Estimated by a model fitted to DFT

* film of zinc(0001) on bismuth oxide (−101): surrogate r2SCAN+rVV10 (remark: this method failed a lab check: a work of adhesion's change between two substrates) work of separation (WoS) 0.66 J m-2
* hexagonal Hf5Ge3(10-10)/hexagonal Nb2AlC(10-10) stack: surrogate r2SCAN+rVV10 work of interfacial separation 3.6 J m-2
* monoclinic lanthanum tantalate (001)/cubic lanthanum aluminate (110) stack: surrogate r2SCAN+rVV10 work of interfacial separation 1.85 J m-2
* hexagonal LaGa2(0001)/chalcopyrite silver aluminum telluride (110) stack: surrogate r2SCAN+rVV10 (remark: this method failed a lab check: work of separation) work of interfacial separation 1.75 J m-2
* Na(110) on NaTaO3(001) (orthorhombic perovskite structure): surrogate r2SCAN+rVV10 (remark: this method failed a lab check: a work of adhesion's change between two substrates) work of separation (WoS) 0.78 J m-2
* monoclinic Pt5Se4(001)/tetragonal trinickel phosphide (100) stack: surrogate r2SCAN+rVV10 work of interfacial separation 1.87 J m-2
* monoclinic Pt5Se4(001)/hexagonal zinc oxide (0001)A stack: surrogate r2SCAN+rVV10 (remark: this method failed a lab check: work of separation) work of interfacial separation 0.93 J m-2
* Pm-3m Ti3AlN(111) on Fm-3m Na2Te(110): surrogate r2SCAN+rVV10 (remark: this method failed a lab check: work of separation) work of interfacial separation 1.02 J m-2
* bcc molybdenum(100)/cubic rubidium sulfide (111) stack: surrogate r2SCAN+rVV10 (remark: this method failed a lab check: work of separation) work of interfacial separation 0.66 J m-2
* hexagonal Nb4AlC3(0001)/trigonal gallium phosphate (0001) stack: surrogate r2SCAN+rVV10 (remark: this method failed a lab check: work of separation) work of interfacial separation 2.85 J m-2
* film of osmium(0001) on dimolybdenum boride (101): surrogate r2SCAN+rVV10 (remark: this method has passed no lab check, and failed one on pairs that react) work of separation (WoS) 5.39 J m-2
* I4/mmm In(101) on C2/c LaNbO4(110): surrogate r2SCAN+rVV10 (remark: this method failed a lab check: work of separation) work of interfacial separation 0.62 J m-2
* hexagonal magnesium(0001)/zircon-type hafnium silicate (110) stack: surrogate r2SCAN+rVV10 (remark: this method failed a lab check: work of separation) work of interfacial separation 0.73 J m-2
* Fm-3m TiC(100) on P63/mmc MnAs(10-11): surrogate r2SCAN+rVV10 work of interfacial separation 1.78 J m-2
* orthorhombic zirconium pentatelluride (010)/wurtz-stannite AgCd2GaS4(010) stack: surrogate r2SCAN+rVV10 (remark: this method failed a lab check: work of separation) work of interfacial separation 0.29 J m-2
* film of calcium(001) on MoN-terminated molybdenum mononitride (11−20): surrogate r2SCAN+rVV10 (remark: this method has passed no lab check, and failed one on pairs that react) work of separation (WoS) 2.14 J m-2
* antiperovskite K3OI(110)/cubic titanium cobalt antimonide (110) stack: surrogate r2SCAN+rVV10 work of interfacial separation 0.47 J m-2
* film of copper(001) on tungsten disilicide (110): surrogate r2SCAN+rVV10 (remark: this method has passed no lab check, and failed one on pairs that react) work of separation (WoS) 3.44 J m-2
* Im-3m W(110) on Fm-3m Li3Sb(110): surrogate r2SCAN+rVV10 (remark: this method failed a lab check: work of separation) work of interfacial separation 2.48 J m-2
* P42/mnm TaO2(100) on Pm-3m TbZn(110): surrogate r2SCAN+rVV10 work of interfacial separation 2.09 J m-2
* cubic LaCd(111)/rhombohedral Bi2GeTe4(0001) stack: surrogate r2SCAN+rVV10 (remark: this method failed a lab check: work of separation) work of interfacial separation 2.13 J m-2
* cubic cadmium selenide (100)/cubic cesium auride (100) stack: surrogate r2SCAN+rVV10 work of interfacial separation 1.24 J m-2
* film of AgMg(110) on Ti-terminated Ti2GaC(0001): surrogate r2SCAN+rVV10 (remark: this method has passed no lab check, and failed one on pairs that react) work of separation (WoS) 3.14 J m-2
* film of barium(110) on B-terminated magnesium diboride (0001): surrogate r2SCAN+rVV10 (remark: this method has passed no lab check, and failed one on pairs that react) work of separation (WoS) 2.95 J m-2
* hexagonal nickel arsenide (10-10)/cubic germanium(111) stack: surrogate r2SCAN+rVV10 (remark: this method failed a lab check: work of separation) work of interfacial separation 1.51 J m-2
* fcc gold(111)/hexagonal AuSn(0001) stack: surrogate r2SCAN+rVV10 work of interfacial separation 1.87 J m-2
* cubic cadmium telluride (100)/cubic boron arsenide (100) stack: surrogate r2SCAN+rVV10 work of interfacial separation 1.16 J m-2
* fcc gold(110)/rhombohedral LaCuO2(11-20) stack: surrogate r2SCAN+rVV10 (remark: this method failed a lab check: work of separation) work of interfacial separation 1.01 J m-2
* antiperovskite Ti3InN(100)/L12 ThRh3(111) stack: surrogate r2SCAN+rVV10 work of interfacial separation 3.71 J m-2
* film of cerium(001) on Nb-terminated Nb2AlC(0001): surrogate r2SCAN+rVV10 (remark: this method has passed no lab check, and failed one on pairs that react) work of separation (WoS) 3.39 J m-2
* trigonal dititanium oxide (0001)/orthorhombic Pd3Te2(110) stack: surrogate r2SCAN+rVV10 work of interfacial separation 4.16 J m-2
* orthorhombic ZrPtGe(100)/C49 zirconium disilicide (021) stack: surrogate r2SCAN+rVV10 work of interfacial separation 3.06 J m-2